Estimates, from a fitted model

Columns: ML-estimated static dielectric constant; ML-estimated formation enthalpy [eV/at.]; ML-estimated Debye temperature [kelvin]; ML-estimated shear modulus [GPa]
La1.92Tb0.08Ti2O7: 51 -3.64 475 74
Rb5AlGe2: 12.2 -0.21 135 5.9
NbH6N3O: 7.5 -0.61 374 15.5
rhombohedral LiZnAsO4 [R-3, No. 148]: 6.4 -1.90 379 27.2
AgTa0.87Nb0.13O3: 346 -2.21 369 77
Sr2Zr(SiO4)2: 11.8 -3.47 484 52
AlH0.96Li0.04O5PRb [P-1]: 6.4 -2.63 466 39.0
YbCrN3: 24.1 -0.90 447 74
orthorhombic YDyO3 [Pnma, No. 62]: 20.6 -3.90 453 78
Ni3O6W: 13.1 -1.65 478 78
TiNbInO6: 34.8 -2.74 540 82
TaErSeO6: 17.2 -2.63 341 45.8
CaK(ReO4)3: 6.7 -2.01 232 15.4
GdCoO3: 18.2 -2.59 463 93
Mg0.6Be0.4O: 9.2 -3.11 942 120
Li2ScClO2: 13.1 -2.91 523 45.4
B3LaO10Sr4: 11.2 -3.24 399 37.2
Y2ScF9: 7.7 -4.37 426 43.1
NdLuO3: 24.0 -3.83 401 78
Ba2MnRuO6: 26.9 -2.31 383 62
Zr3SnS8: 21.6 -1.46 264 24.3
DyHfTaO6: 23.1 -3.61 431 88
Cs3YTeS2: 8.9 -1.66 141 8.9
BaNdO3: 28.6 -3.23 334 47.8